- amorphous Hf0.7Si0.3O2 on Si3Ge: ML-r2SCAN with hybrid band edges (remark: a learned potential made the glass; this method failed a lab check) conduction-band offset ΔEc (Hf0.7Si0.3O2 relative to Si3Ge) 2.1 eV